Machine-learning estimates, not calculations

Task: estimate the ML-predicted r2SCAN+rVV10 result for MgTe2(100) on TaON(100).
Answer: ideal work of separation 1.1 J/m²

Q: What does ML-predicted r2SCAN+rVV10 give for Ccce AuSn4(110) on I-4 BAsO4(100) (remark: this method failed a lab check: work of separation)?
A: The ideal work of separation is 0.4 J/m².

Task: estimate the ML-predicted r2SCAN+rVV10 result for P-3m1 Ag2F(01-11) on I41/amd CaCrO4(100) (remark: this method failed a lab check: work of separation).
Answer: ideal work of separation 0.9 J/m²

Task: estimate the ML-predicted r2SCAN+rVV10 result for Pt3Ge(211) on SrPd5(0001).
Answer: ideal work of separation 3.3 J/m²

Q: What does ML-predicted r2SCAN+rVV10 give for WN(0001) on K3Sb(10-11) (remark: this method failed a lab check: work of separation)?
A: The ideal work of separation is 1.5 J/m².

Task: estimate the ML-predicted r2SCAN+rVV10 result for Au(110) on TiN(100).
Answer: ideal work of separation 1.5 J/m²

Q: What does ML-predicted r2SCAN+rVV10 give for V2C(010) on MgSb2O6(101) (remark: this method failed a lab check: work of separation)?
A: The ideal work of separation is 3.9 J/m².

Task: estimate the ML-predicted r2SCAN+rVV10 result for Fm-3m SrTe(100) on Pnma BaI2(100).
Answer: ideal work of separation 0.4 J/m²

Q: What does ML-predicted r2SCAN+rVV10 give for Ba(110) on HfSi(210) (FeB structure) (remark: this method has passed no lab check, and failed one on pairs that react)?
A: The ideal work of separation is 1.5 J/m².

Task: estimate the ML-predicted r2SCAN+rVV10 result for P63/mmc TaS2(0001) on Cmcm ScGe(001).
Answer: ideal work of separation 1.4 J/m²

Task: estimate the ML-predicted r2SCAN+rVV10 result for Fm-3m PaN(100) on Im-3m Na(100).
Answer: ideal work of separation 0.5 J/m²

Q: What does ML-predicted r2SCAN+rVV10 give for SnTe(110) on NaCl(110)?
A: The ideal work of separation is 0.3 J/m².